Machine-learning estimates, not calculations

cubic diamond (C), Sn–F defect pair (Sn(C)–Fᵢ) by estimated DFT-HSE06 (remark: shallow levels aren't counted) -> (0/-1) CTL above the VBM 1 eV
α-quartz SiO₂ [P3₂21], Ga–P defect pair (Ga(O)–P(Si)) by ML-predicted DFT-HSE06 (remark: shallow levels aren't counted) -> (+3/+2) CTL above the VBM 1.1 eV
beta-Ga₂O₃ [C2/m], Zr–Mn defect pair (Zr(Ga)–Mnᵢ) by ML-DFT-HSE06 (remark: shallow levels aren't counted) -> (+3/+2) CTL above the VBM 2.2 eV
zinc-blende GaAs [F4̄3m], Mn–O defect pair (Mnᵢ–Oᵢ) by ML-predicted DFT-HSE06 (remark: shallow levels aren't counted) -> (+1/0) CTL above the VBM 0.99 eV
monoclinic ZrO₂, Li–Sb defect pair (Li(Zr)–Sb(Zr)) by estimated DFT-HSE06 (remark: shallow levels aren't counted) -> (-2/-4) CTL above the VBM 4.08 eV
monoclinic HfO2 [P21/c], Br on O's site next to interstitial O by ML-estimated DFT-HSE06 (remark: shallow levels aren't counted) -> (-1/-3) CTL above the VBM 5.55 eV
hexagonal GaN, vacancy–Cu defect pair (Vac(Ga)–Cuᵢ) by ML-predicted DFT-HSE06 (remark: shallow levels aren't counted) -> (-1/-2) CTL above the VBM 2.17 eV
wurtzite AlN [P6₃mc], Se–Ni defect pair (Se(N)–Niᵢ) by ML-estimated DFT-HSE06 (remark: shallow levels aren't counted) -> (+3/+2) CTL above the VBM 0.64 eV
beta-SiC, La–Cr defect pair (La(Si)–Crᵢ) by ML-predicted DFT-HSE06 (remark: shallow levels aren't counted) -> (+2/+1) CTL above the VBM 0.71 eV
diamond cubic Si, Be–C defect pair (Be(Si)–Cᵢ) by estimated DFT-HSE06 (remark: shallow levels aren't counted) -> (0/-1) CTL above the VBM 0.6 eV
wurtzite BeO, Li–C defect pair (Li(Be)–Cᵢ) by ML-estimated DFT-HSE06 (remark: shallow levels aren't counted) -> (-1/-3) CTL above the VBM 7.01 eV
2H-MoS₂ [P6₃/mmc], Zn–vacancy defect pair (Zn(Mo)–Vac(Mo)) by ML-estimated DFT-HSE06 (remark: shallow levels aren't counted) -> (-2/-3) CTL above the VBM 1.2 eV